Values estimated by a neural network for real and hypothetical materials (not calculations).

- amorphous Ge24Sb17Te59: ML-r2SCAN with HSE06's shift (remark: a learned potential made the glass; this method failed a lab check) predicted Tauc gap 0.5 eV
- PbTiO₃/BiGa₀.₅Y₀.₅O₃, strained to Ba₀.₅Pb₀.₅TiO₃ (001): an ML model of a dielectric-dependent hybrid + SOC (remark: this method failed a lab check) VBO (PbTiO₃ − BiGa₀.₅Y₀.₅O₃) 0.2 eV
- orthorhombic CaCO₃ (100) covered by TaRu (101): ML-r2SCAN+rVV10 with HSE06 band edges (remark: this method failed a lab check) n-type SBH 2.6 eV
- P-4m2 CdZnTe2(100) [zincblende (110)] on P2/c ScTaO4(010): ML-r2SCAN+rVV10 with HSE06 band edges VBO (CdZnTe₂ − ScTaO₄) 3.0 eV
- SiC₂N₄ (111) with a BaSiO₃ (001) overlayer: ML-r2SCAN+rVV10 with HSE06 band edges VBO (BaSiO₃ − SiC₂N₄) -0.8 eV
- BiSb₇O₁₂ in C2/m, v_Sb defect, in the growth limit that most favours this defect: ML-r2SCAN+rVV10 with HSE06 band edges (remark: further charges may be stable) defect formation energy E^f for a mid-gap Fermi level 2.1 eV
- largely disordered Zr3Ni on amorphous Al2O3: ML-r²SCAN (remark: a learned potential made the glass) work of separation with slabs frozen at the interface geometry 3.9 J/m²
- Al3Ga8HgTeAs11 in P63mc: ML-r²SCAN ΔE_f -0.4 eV/atom
- Hf₂Si/diamond (111) contact: ML-r2SCAN with HSE06 band edges (remark: this method failed a lab check) n-type SBH 4.1 eV
- a-Al₂O₃–AlIn interface: ML-r²SCAN (remark: a learned potential made the glass; this method failed a lab check) metal gate effective work function 3.8 eV
- GeRuTe in Pmn2₁: ML-HSE predicted bandgap energy 0.9 eV
- CaSrPo₂ in R3̄m, evaluated at temperature T = 300 K: ML-r2SCAN+rVV10 lattice contribution to thermal conductivity in the isotopically pure limit 5 W/(m K)
- CuZn (110) bonded to K-terminated KMgF₃ (001) (cubic perovskite type): ML-r2SCAN+rVV10 (remark: this method failed a lab check) work of separation 0.3 J/m²
- GeZn₅ in Cmmm, (310) face: ML-r²SCAN work function φ 4.3 eV
- LiBaCdInSe4 in I-4: ML-r²SCAN r2SCAN-calculated ε_inf 5.8
- YbAgBr₃ in Pnma: ML-r2SCAN and r2SCAN+rVV10 static k value 9